crystal, symmetry, case, theory, remark, charge-state transition level (-/0) referenced to the VBM [eV]
La2InO2F4, P21/m, vanadium substitutional on La, ML-DD-RSH-CAM, further charges may be stable, 2.31